Approximate values from a learned model for real and hypothetical materials.

Crystal  Space group  Case  Theory  Remark  Result
cubic PtTl<sub>6</sub>Ge<sub>2</sub>O<sub>9</sub>  #225  -  ML-r²SCAN  -  modulus of rigidity (G) 22 GPa
GaSb(001) with a VIr<sub>3</sub> overlayer  -  -  ML-r²SCAN  -  interfacial energy 1.0 J m⁻²
orthorhombic Cu<sub>2</sub>PSe<sub>3</sub>  #53  for T = 300 K  ML-r²SCAN  -  phonon thermal conductivity of the isotopically pure crystal 1.6 W/mK
trigonal CsHf<sub>2</sub>P<sub>3</sub>  #164  (10-12)-oriented surface  ML-r²SCAN+rVV10  -  vacuum work function 3.6 eV
cubic TlLu<sub>4</sub>Te<sub>3</sub>  #221  -  ML-HSE06  -  estimated electronic band gap 0.0 eV
amorphous Ir67Hf33 oxynitride with 59% N  -  -  ML-r²SCAN  a learned potential made the glass  static relative permittivity 23
a-Ga<sub>2</sub>O<sub>3</sub>-SnO<sub>2</sub>-WO<sub>3</sub>-In<sub>2</sub>O<sub>3</sub> (molar ratio 69.6:15.7:10.4:4.3)  -  -  ML-r²SCAN+rVV10  a learned potential made the glass  ΔE<sub>f</sub> -2.0 eV/atom
tetragonal Ga<sub>2</sub>IrH<sub>5</sub>  #129  -  ML-HSEsol  -  estimated electronic band gap 1.1 eV
monolayer HfS2 on Cu(110)  -  -  ML-r²SCAN+rVV10 with HSE06 band edges  this method failed a lab check  electron Schottky barrier 0.3 eV
trigonal CuIrTe<sub>2</sub>  #164  (10-10)-oriented surface  ML-r²SCAN  -  surface energy per unit area 0.5 J m⁻²
tetragonal MnFePd<sub>4</sub>Rh<sub>2</sub>  #139  neutral Pd-site vacancy, Pd-rich limit  ML-r²SCAN  -  formation enthalpy 1.7 eV
C49-TiSi2 on AlGaSb2(110)  -  -  ML-r²SCAN  -  interfacial energy 1.1 J m⁻²
tetragonal ordered Ba<sub>0.875</sub>Ca<sub>0.125</sub>O<sub>2</sub>  #139  -  ML-r²SCAN  -  ε<sub>s</sub> 20
Cu3Si15Sn4Sb11  P63/mcm  (21-30) surface  ML-r²SCAN  -  vacuum work function 4.6 eV
trigonal Rb2NaNiCl6  P-3m1  -  ML-r²SCAN+U+rVV10  -  estimated electronic band gap 0.0 eV
film of fcc Th(110) on cubic CaTe(100)  -  -  ML-r²SCAN+rVV10 with HSE06 band edges  this method failed a lab check  electron Schottky barrier 0.2 eV
ZnAl<sub>2</sub>O<sub>4</sub>(001) (spinel structure)/Rh(001) interface  -  -  ML-r²SCAN+rVV10 with HSE06 band edges  -  electron Schottky barrier 2.9 eV
monoclinic MgGa<sub>15</sub>Bi<sub>8</sub>As<sub>8</sub>Ru  #5  (22-1)-oriented surface  ML-r²SCAN+rVV10  -  surface energy per unit area 0.7 J m⁻²
amorphous In60Zn21Sn19 oxide  -  -  ML-r²SCAN+rVV10  a learned potential made the glass  density (d) 6.6 g/cm^3
AlGaN<sub>2</sub>(000-1) with a ScCu overlayer  -  -  ML-r²SCAN with HSE06 band edges  this method failed a lab check  electron Schottky barrier 1.2 eV
hexagonal La<sub>12</sub>Zn<sub>3</sub>In<sub>2</sub>  #187  -  ML-r²SCAN  -  ΔH<sub>f</sub> -0.3 eV/atom
rhombohedral MnBe<sub>2</sub>FeSi<sub>2</sub>  #166  -  ML-r²SCAN  -  ΔH<sub>f</sub> -0.2 eV/atom
monoclinic Ba<sub>2</sub>As<sub>2</sub>O<sub>5</sub>  #14  -  ML-HSE06  -  estimated electronic band gap 4.1 eV
a-Si<sub>0.84</sub>Mg<sub>0.16</sub>O<sub>1.08</sub>N<sub>0.51</sub>  -  -  ML-r²SCAN  a learned potential made the glass  estimated energy gap including band tails 3.6 eV